Calculated results with some random noise added

With approximate HSE06 hybrid DFT, we obtain for an yttrium substitutional on aluminum next to a nitrogen substitutional on oxygen (YAl–NO) in alpha-aluminum(III) oxide (space group R-3c) (remark: N_O–Y_Al(+4) may not be converged; the host may rearrange around N_O–Y_Al(+4); N_O(+4) may not be converged) an E_b for p-type limit, E_F = E_v (positive if bound) of 0.58 eV.